Estimated by a model fitted to DFT

Y on Hf moving with a neighbouring V_Hf, q = -5 in HfO2 (P21/c) (monoclinic) was studied in surrogate HSE06, where its migration barrier equals 2.72 eV.